Rough figures, taken from calculations and perturbed at random

4H-SiC, F substitutional on C next to a vanadium substitutional on Si | approximate HSE06 | association energy (energy released on pairing) for F_C^••• + vanadium_Si^× -> (F_C–vanadium_Si)^•••: -0.08 eV
baddeleyite (ZrO2), Mg substitutional on Zr next to an O vacancy | approximate HSE06 (remark: the host may rearrange around Mg_Zr–v_O(+2); the host may rearrange around Mg_Zr(+2)) | association energy (energy released on pairing) for Fermi level at the host's own trapped hole's level: 0.87 eV
m-HfO2, C substitutional on O next to a F substitutional on O | approximate HSE06 | association energy (energy released on pairing) for C_O′′ + F_O^• -> (C_O–F_O)′: 0.59 eV
rhombohedral LaAlO3 (R-3c), Ca on La's site next to Ca on La's site | approximate HSE06 | association energy (energy released on pairing) for n-type limit, EF = Ec: -0.17 eV
diamond cubic Si, Bi at a substitutional site next to In at a substitutional site | approximate HSE06 | association energy (energy released on pairing) for neutral pair from neutral constituents: 1.39 eV